Fe2PdB (Pnma) by ML-DFT (r2SCAN) => estimated energy band gap 0.00 eV
amorphous Si52As21Te17S10 by ML-r2SCAN with HSE06's shift (remark: a learned potential made the glass; this method failed a lab check) => estimated Tauc optical gap 1.21 eV
TiCoO3 (P21/m), F on O's site by ML-hybrid DFT (HSE06) (remark: further charges may be stable) => (+/0) thermodynamic transition level above the valence band edge 2.58 eV
PbTiO₃/LaAl₀.₇₅Sc₀.₂₅O₃ heterojunction, strained to SrTiO₃ (001) by an ML model of a dielectric-dependent hybrid + SOC (remark: this method failed a lab check) => band offset VBM(PbTiO₃) − VBM(LaAl₀.₇₅Sc₀.₂₅O₃) 1.21 eV
Ag₃Pt electrode on amorphous Al₂O₃ by ML-DFT (r2SCAN) (remark: a learned potential made the glass) => unrelaxed interfacial separation energy per unit area 0.70 J m-2
Ti (0001)/LiCl (001) (rock salt type) interface by ML-r2SCAN+rVV10 (remark: this method failed a lab check) => W_sep 0.59 J m-2
Sr₄Si₃GeO₁₂ (P3̄, #147) by ML-hybrid DFT (HSE06) => optical dielectric constant 2.89
Li-Zr-Cu compound LiZrCu₄ (F4̄3m, #216), (111)-oriented surface by ML-DFT (r2SCAN) => specific surface energy 1.53 J m-2